Machine-learning estimates, not calculations

compound	functional	remark	work of separation [J/m²]
Ti5Si3 (10-10) deposited on ScNbO4 (110)	surrogate r²SCAN+rVV10	this method failed a lab check: work of separation	2.99
P-421c Pd4S(100) on P63mc GaN(11-20)	surrogate r²SCAN+rVV10	this method failed a lab check: work of separation	2.41
VIr3 (100) deposited on AlNbO4 (20-1)	surrogate r²SCAN+rVV10	this method failed a lab check: work of separation	1.33
LaNi2 (110) deposited on TaRu (101)	surrogate r²SCAN+rVV10	-	3.67